## Au₃Rb₂Fr in P4/mmm, No. 123
ML-r²SCAN results
predicted VBM–CBM gap: 0.70 eV